# Machine-learning estimates for materials that may not exist (not first-principles results)

We ran ML-r2SCAN meta-GGA on melt-quenched amorphous Ta24.6Zr2.6Si2O70.8 (remark: a learned potential made the glass) and found that its low-frequency dielectric constant is 18.
When melt-quenched amorphous La15.4Si13.6Hf4.7Zr2.2O64.1 is calculated with ML-r2SCAN meta-GGA (remark: a learned potential made the glass), the low-frequency dielectric constant is 15.
We ran ML-r2SCAN meta-GGA on melt-quenched amorphous tin-silicon-antimony (22 at.% Sn, 34 at.% Si and 44 at.% Sb) (remark: a learned potential made the glass) and found that its low-frequency dielectric constant is 28.
When melt-quenched amorphous germanium-antimony-tellurium-selenium (23 at.% Ge, 30 at.% Sb, 20 at.% Te and 27 at.% Se) is calculated with ML-r2SCAN meta-GGA (remark: a learned potential made the glass), the low-frequency dielectric constant is 31.
When melt-quenched amorphous Si16.8La12.5B7.3O63.4 is calculated with ML-r2SCAN meta-GGA (remark: a learned potential made the glass), the low-frequency dielectric constant is 10.
We ran ML-r2SCAN meta-GGA on amorphous La60Si27Hf13 oxide (remark: a learned potential made the glass) and found that its low-frequency dielectric constant is 19.
We ran ML-r2SCAN meta-GGA on melt-quenched amorphous niobium-phosphorus (54 at.% Nb and 46 at.% P) (remark: a learned potential made the glass) and found that its low-frequency dielectric constant is 19.
When melt-quenched amorphous Zn25.9Si7.6W6.4O60.2 is calculated with ML-r2SCAN meta-GGA (remark: a learned potential made the glass), the low-frequency dielectric constant is 11.
We ran ML-r2SCAN meta-GGA on melt-quenched amorphous Hf19.6Zr9.3Sr6.8O64.4 (remark: a learned potential made the glass) and found that its low-frequency dielectric constant is 18.
When melt-quenched amorphous Te25Al7.5Zn3.2O64.3 is calculated with ML-r2SCAN meta-GGA (remark: a learned potential made the glass), the low-frequency dielectric constant is 16.
We ran ML-r2SCAN meta-GGA on amorphous Ge31As14Se44Te11 (remark: a learned potential made the glass) and found that its low-frequency dielectric constant is 13.
When melt-quenched amorphous gallium-germanium-boron-selenium (11 at.% Ga, 6 at.% Ge, 17 at.% B and 66 at.% Se) is calculated with ML-r2SCAN meta-GGA (remark: a learned potential made the glass), the low-frequency dielectric constant is 9.